{"formula": "niobium oxide trichloride", "sg": "P-421m, #113", "case": "sulfur on the chlorine site", "xc": "ML-r2SCAN with HSE06 band edges", "remark": "further charges may be stable", "transition level above valence band (+1/0) [eV]": 1.84}
{"formula": "titanium(IV) oxide", "sg": "Pbcn, #60", "case": "fluorine on the oxygen site", "xc": "ML-DFT-HSE06", "remark": "further charges may be stable", "transition level above valence band (+1/0) [eV]": 3.71}
{"formula": "AlGaP2", "sg": "I-42d, #122", "case": "phosphorus on the gallium site", "xc": "ML-r2SCAN with HSE06 band edges", "remark": "further charges may be stable", "transition level above valence band (+1/0) [eV]": 1.41}
{"formula": "cubic zirconium pyrovanadate", "sg": "Pa-3, #205", "case": "fluorine on the oxygen site", "xc": "ML-DFT-HSE06", "remark": "further charges may be stable", "transition level above valence band (+1/0) [eV]": 3.00}
{"formula": "ClCs3O5", "sg": "Ima2, #46", "case": "tellurium on the oxygen site", "xc": "ML-DFT-HSE06", "remark": "further charges may be stable", "transition level above valence band (+1/0) [eV]": 1.31}
{"formula": "spodumene (AlLiO6Si2)", "case": "scandium on the aluminum site", "xc": "ML-r2SCAN with HSE06 band edges", "remark": "further charges may be stable", "transition level above valence band (+1/0) [eV]": 0.90}
{"formula": "benitoite-type BaO9Si4", "case": "oxygen vacancy", "xc": "ML-DD-RSH-CAM", "remark": "further charges may be stable", "transition level above valence band (+1/0) [eV]": 4.69}
{"formula": "MgV2O6", "sg": "Pbcn", "case": "V on Mg's site", "xc": "ML-r2SCAN with HSE06 band edges", "remark": "further charges may be stable", "transition level above valence band (+1/0) [eV]": 2.64}
{"formula": "CuSi2P3", "sg": "Cc", "case": "Ge on P's site", "xc": "ML-r2SCAN with HSE06 band edges", "remark": "further charges may be stable", "transition level above valence band (+1/0) [eV]": 0.01}
{"formula": "BBrO4", "sg": "I41/a", "case": "O vacancy", "xc": "ML-r2SCAN with HSE06 band edges", "remark": "further charges may be stable", "transition level above valence band (+1/0) [eV]": 1.41}
{"formula": "Sr3Al2As4", "sg": "C2/c", "case": "W on Al's site", "xc": "ML-r2SCAN with HSE06 band edges", "remark": "further charges may be stable", "transition level above valence band (+1/0) [eV]": 0.89}
{"formula": "CGa3N3Si", "sg": "P-1, #2", "case": "nitrogen self-interstitial", "xc": "ML-DFT-HSE06", "remark": "further charges may be stable", "transition level above valence band (+1/0) [eV]": 1.65}
{"formula": "magnesium metaphosphate", "sg": "C2/c, #15", "case": "fluorine on the oxygen site", "xc": "ML-DFT-HSE06", "remark": "further charges may be stable", "transition level above valence band (+1/0) [eV]": 4.65}
{"formula": "stannous selenide", "sg": "I-43m, #217", "case": "selenium vacancy", "xc": "ML-r2SCAN+rVV10 with HSE06 band edges", "remark": "further charges may be stable", "transition level above valence band (+1/0) [eV]": 0.45}
{"formula": "KNaLaNbO5", "sg": "P4/nmm", "case": "Pm on Na's site", "xc": "ML-r2SCAN with HSE06 band edges", "remark": "further charges may be stable; 4f levels left out", "transition level above valence band (+1/0) [eV]": 4.58}
{"formula": "As5CdCuSi3", "sg": "Fdd2, #43", "case": "silicon on the cadmium site", "xc": "ML-r2SCAN with HSE06 band edges", "remark": "further charges may be stable", "transition level above valence band (+1/0) [eV]": 0.75}
{"formula": "AgGaHg2S4", "sg": "I-42m, #121", "case": "silicon on the gallium site", "xc": "ML-r2SCAN with HSE06 band edges", "remark": "further charges may be stable", "transition level above valence band (+1/0) [eV]": 1.16}
{"formula": "CaO4Sr3", "sg": "Cmmm, #65", "case": "lithium on the calcium site", "xc": "ML-r2SCAN with HSE06 band edges", "remark": "further charges may be stable", "transition level above valence band (+1/0) [eV]": 0.47}
{"formula": "Be8SiSn4Ge3P16", "sg": "P-3m1", "case": "Zn on Be's site", "xc": "ML-DFT-HSE06", "remark": "further charges may be stable", "transition level above valence band (+1/0) [eV]": 0.01}
{"formula": "GePbS2", "sg": "P21/m, #11", "case": "lead self-interstitial", "xc": "ML-r2SCAN+rVV10 with HSE06 band edges", "remark": "further charges may be stable", "transition level above valence band (+1/0) [eV]": 1.14}
{"formula": "As3Ga2Tl", "sg": "Cc, #9", "case": "arsenic on the thallium site", "xc": "ML-DFT-HSE06", "remark": "further charges may be stable", "transition level above valence band (+1/0) [eV]": 0.48}
{"formula": "BaMgO8Si2Sr2", "sg": "P-3m1, #164", "case": "silver on the magnesium site", "xc": "ML-r2SCAN with HSE06 band edges", "remark": "further charges may be stable", "transition level above valence band (+1/0) [eV]": 1.22}
{"formula": "CaSc2O4", "sg": "Fd-3m", "case": "Dy on Sc's site", "xc": "ML-DFT-HSE06", "remark": "further charges may be stable; 4f levels left out", "transition level above valence band (+1/0) [eV]": 0.40}
{"formula": "Ba2O9SnTi3", "sg": "Pmm2, #25", "case": "barium self-interstitial", "xc": "ML-r2SCAN with HSE06 band edges", "remark": "further charges may be stable", "transition level above valence band (+1/0) [eV]": 2.46}